Estimated by a model fitted to DFT

[estimated HSE06] tungstenite (WS2) in P63/mmc, complex of O at a S site and Sc replacing a W atom: binding energy for all-neutral constituents = 0.65 eV
[estimated HSE06] ceria (CeO2) in Fm-3m, Zr substituting for Ce paired with a Li interstitial: E_B (neutral) = 0.37 eV